Surrogate-model predictions

When a defect pair of a silver-on-hafnium substitution and a selenium-on-oxygen substitution in polar orthorhombic HfO2 (Pca21, orthorhombic) is calculated with ML-HSE06, the association energy (Fermi level at the host's own trapped hole's level, positive = bound) is 2.7 eV.
We ran surrogate HSE06 on v_C-mediated Cu_C diffusion in 3C-SiC (F-43m, cubic) (charge state -1) and found that its migration barrier is 5.15 eV.
When a defect pair of a missing nitrogen atom and a carbon interstitial defect in hexagonal GaN is calculated with ML-predicted HSE06, the association energy (v_N^• + C_i′ -> (v_N–C_i)^×, positive = bound) is 2.68 eV.